ML estimates for materials that may not exist (not calculations)

Within ML-r²SCAN+rVV10, amorphous Zn63Sn20Si17 oxide (remark: a learned potential made the glass) is found to have an elastic modulus (E) of 98 GPa.
Within ML-r2SCAN meta-GGA, amorphous Fe0.6Co0.25Ta0.15 (remark: a learned potential made the glass; the modulus is about 15% above a fully relaxed glass's) is found to have an elastic modulus (E) of 159 GPa.
Within ML-r²SCAN+rVV10, amorphous Si85O15 at 1.960 g/cm³ (remark: a learned potential made the glass) is found to have an elastic modulus (E) of 82 GPa.
amorphous Ge0.31Sb0.29Se0.36S0.04 was studied in ML-r²SCAN+rVV10 (remark: a learned potential made the glass), where its elastic modulus (E) equals 29.5 GPa.
amorphous Co0.49Fe0.43Zr0.08 was studied in ML-r2SCAN meta-GGA (remark: a learned potential made the glass; the modulus is about 15% above a fully relaxed glass's), where its elastic modulus (E) equals 148 GPa.
amorphous Si57Nb43 oxide was studied in ML-r²SCAN+rVV10 (remark: a learned potential made the glass), where its elastic modulus (E) equals 58 GPa.
Within ML-r²SCAN+rVV10, amorphous La0.64Al0.36O1.5 (remark: a learned potential made the glass) is found to have an elastic modulus (E) of 87 GPa.
Within ML-r2SCAN meta-GGA, amorphous Cu0.53Zr0.32Ni0.15 (remark: a learned potential made the glass; the modulus is about 15% above a fully relaxed glass's) is found to have an elastic modulus (E) of 93 GPa.
Within ML-r²SCAN+rVV10, amorphous Zn74Sn16Hf10 oxide (remark: a learned potential made the glass) is found to have an elastic modulus (E) of 107 GPa.
amorphous Ti48Sn33Nb19 oxide was studied in ML-r²SCAN+rVV10 (remark: a learned potential made the glass), where its elastic modulus (E) equals 113 GPa.
amorphous Te0.5Bi0.38Zr0.06Nb0.06O1.84 was studied in ML-r²SCAN+rVV10 (remark: a learned potential made the glass), where its elastic modulus (E) equals 45.7 GPa.
amorphous B-C-H (34 at.% C and 3 at.% H, balance B, mass density 2.496 g cm⁻³) was studied in ML-r²SCAN+rVV10 (remark: a learned potential made the glass), where its elastic modulus (E) equals 365 GPa.
amorphous La70Mg30 oxynitride with 52% N was studied in ML-r²SCAN+rVV10 (remark: a learned potential made the glass), where its elastic modulus (E) equals 73 GPa.
amorphous Ge17Sb22Se61 was studied in ML-r²SCAN+rVV10 (remark: a learned potential made the glass), where its elastic modulus (E) equals 17.7 GPa.
amorphous Ba13Se87 was studied in ML-r²SCAN+rVV10 (remark: a learned potential made the glass), where its elastic modulus (E) equals 15.5 GPa.
Within ML-r²SCAN+rVV10, amorphous aluminum lanthanum boron oxynitride (La/(Al+La+B) = 0.42, B/(Al+La+B) = 0.06, N/(N+O) = 0.5) (remark: a learned potential made the glass) is found to have an elastic modulus (E) of 104 GPa.